Machine-learning estimates for possibly hypothetical materials.

When the (101) orthorhombic Ga₂CuY₃ surface (space group Pnma, orthorhombic) is calculated with ML-r2SCAN, the WF is 3.03 eV.
When orthorhombic Hf₃GeN (space group Cmcm, orthorhombic) is calculated with ML-r2SCAN, the Drude plasma frequency is 3.59 eV.